# Surrogate-model predictions for known or invented materials

Calculations on the (011) surface plane of WTaGe2 (Pnma) with ML-r2SCAN+rVV10 yield a work function of 4.56 eV.
With ML-r2SCAN, we obtain for MgK4P14 (P2/c) (remark: without LO-TO splitting) a top optical phonon of 496 cm-1.
With ML-r2SCAN, we obtain for the (111) surface of Cd4S3Si (Pm-3m) a work function of 4.46 eV.
With ML-r2SCAN, we obtain for Al2O3-P2O5-K2O-B2O3 glass (molar ratio 46:23:17:14) (remark: a learned potential made the glass) a static dielectric constant of 5.68.